Surrogate-model predictions for possibly hypothetical materials

With ML-r2SCAN+U, we obtain for CaVO3 in Pnma, orthorhombic a volume of 10.7 Å³/atom.